Machine-learning estimates for materials that may not exist (not first-principles results).

Task: estimate the ML-HSE06 result for a (10$\bar{1}$0)-oriented surface of Sr$_{3}$Ir(CN)$_{3}$ in No. 176 (from the bulk band edges).
Answer: IP 2.66 eV

Task: estimate the ML-r²SCAN+rVV10 result for a ($\bar{1}$ 1 1)-oriented surface of C$_{20}$H$_{14}$Br$_{2}$O$_{2}$ in No. 2 (from the bulk band edges).
Answer: IP 5.64 eV

Task: estimate the ML-HSE06 result for a (2 0 $\bar{1}$)-oriented surface of Na$_{3}$Cr$_{2}$RhO$_{6}$ in No. 12 (from the bulk band edges).
Answer: IP 4.25 eV

Task: estimate the ML-HSE06 result for a (0 1 0)-oriented surface of Lu$_{3}$ScMn$_{2}$Cd$_{2}$O$_{12}$ in No. 14 (from the bulk band edges).
Answer: IP 7.00 eV

Q: What does ML-HSE06 give for a (2 0 $\bar{1}$)-oriented surface of CaSnGeO$_{5}$ in No. 2 (from the bulk band edges)?
A: The IP is 8.47 eV.

Q: What does ML-r2SCAN give for a ($\bar{1}$ 2 1)-oriented surface of KCrO$_{3}$F (potassium fluorochromate) in No. 1 (from the bulk band edges)?
A: The IP is 8.02 eV.

Task: estimate the ML-r2SCAN result for a (1 0 5)-oriented surface of Ba$_{2}$Cu$_{2}$CoO$_{2}$Se$_{2}$ in No. 139 (from the bulk band edges).
Answer: IP 3.61 eV

Q: What does ML-HSE06 give for the (001) surface of MgF2·H2O in Pnma (from the bulk band edges)?
A: The IP is 9.34 eV.

Q: What does ML-HSE06 give for the (010) surface of CaTiTeO6 in Pna21 (from the bulk band edges)?
A: The IP is 8.76 eV.

Task: estimate the ML-HSE06 result for a (0 1 0)-oriented surface of Fe$_{2}$AlN$_{3}$ in No. 36 (from the bulk band edges).
Answer: IP 5.90 eV

Q: What does ML-r2SCAN give for a (2 2 1)-oriented surface of Ba$_{2}$Ca$_{4}$Nd$_{3}$Ta$_{3}$O$_{18}$ in No. 225 (from the bulk band edges) (remark: 4f levels left out)?
A: The IP is 4.79 eV.

Q: What does ML-HSE06 give for a (2 0 $\bar{1}$)-oriented surface of TlIn(CO$_{3}$)$_{2}$ in No. 15 (from the bulk band edges)?
A: The IP is 7.67 eV.